Machine-learning estimates, not calculations

estimated DFT-HSE06 predicts that the (La(Hf) + V(Hf)) complex in m-HfO2 has a binding energy of the complex (positive if bound) for La(Hf)^- + V(Hf)^2- -> (La(Hf)-V(Hf))^3- of 0.77 eV.

surrogate DFT-HSE06 gives the (C(Si) + N(i)) complex in alpha-quartz SiO2 a binding energy of the complex (positive if bound) for C(Si)^0 + N(i)^- -> (C(Si)-N(i))^- of 1.22 eV.

estimated DFT-HSE06 gives the (Si(Ga) + V(Ga)) complex in hexagonal GaN a binding energy of the complex (positive if bound) for Si(Ga)^+ + V(Ga)^- -> (Si(Ga)-V(Ga))^0 of 0.89 eV.

ML-predicted DFT-HSE06 gives Sr on Al's site next to interstitial Cl in α-Al2O3 [R-3c] a binding energy of the complex (positive if bound) for Sr(Al)^+ + Cl(i)^+ -> (Sr(Al)-Cl(i))^2+ of 0.77 eV.

ML-estimated DFT-HSE06 predicts that the complex formed by a substitutional vanadium impurity and a substitutional zinc impurity in diamond-cubic Ge [Fd-3m, cubic] has a binding energy of the complex (positive if bound) for neutral pair from neutral constituents of 1.65 eV.

estimated DFT-HSE06 predicts that the (Sb(Si) + Na(i)) complex in c-Si has a binding energy of the complex (positive if bound) for Sb(Si)^+ + Na(i)^+ + 2 e⁻ -> (Sb(Si)-Na(i))^0 of -0.05 eV.

ML-estimated DFT-HSE06 gives Si on Ti's site next to W on Ti's site in anatase TiO2 [I41/amd] a binding energy of the complex (positive if bound) for Si(Ti)^+ + W(Ti)^2+ -> (Si(Ti)-W(Ti))^3+ of 0.03 eV.

ML-predicted DFT-HSE06 gives the (Au(Si) + Sn(Si)) complex in β-SiC a binding energy of the complex (positive if bound) for Au(Si)^2- + Sn(Si)^0 -> (Au(Si)-Sn(Si))^2- of 0 eV.

ML-estimated DFT-HSE06 predicts that the (Hf(Ga) + Fe(i)) complex in monoclinic Ga2O3 has a binding energy of the complex (positive if bound) for Hf(Ga)^+ + Fe(i)^0 -> (Hf(Ga)-Fe(i))^+ of 0.1 eV.

estimated DFT-HSE06 gives the (P(B) + Y(B)) complex in cubic BN a binding energy of the complex (positive if bound) for neutral pair from neutral constituents of 0.66 eV.

ML-DFT-HSE06 gives the (Ti(In) + Fe(i)) complex in zinc-blende InP a binding energy of the complex (positive if bound) for Ti(In)^+ + Fe(i)^0 -> (Ti(In)-Fe(i))^+ of 0.27 eV.

estimated DFT-HSE06 predicts that F on O's site next to Fe on Sn's site in rutile SnO2 [P42/mnm] has a binding energy of the complex (positive if bound) for Fermi energy at mid-gap of 0.21 eV.